Neural-network predictions for known or invented materials (not simulated directly)

ML-r2SCAN run on Pd4SmBaGe2O2 (001) (P4/mmm, #123) finished: E_vac − EF = 1.34 eV